Properties predicted by machine learning for materials that may not exist.

## NiSi on AlAs(001)
ML-r2SCAN results
energy per unit interface area: 1.46 J m-2

## TaPd₃ on an AlP(001) substrate
ML-r2SCAN results
energy per unit interface area: 0.70 J m-2

## PtTe₂ on an InP(001) substrate
ML-r2SCAN results
energy per unit interface area: 0.55 J m-2

## IrSi on a 6H-SiC(0001) substrate
ML-r2SCAN results
energy per unit interface area: 1.58 J m-2